Surrogate-model predictions

[surrogate HSE06] monoclinic HfO2 in P21/c, As_O-Ca_Hf pair: complex binding energy with E_F at mid-gap = 0.17 eV
[ML-estimated HSE06] 4H-SiC in P63mc, single Ga atom replacing C directly beside a single F interstitial: binding energy (positive if they attract) (Ga_C(+1) + F_i(+1) → Ga_C–F_i(+2)) = 1.43 eV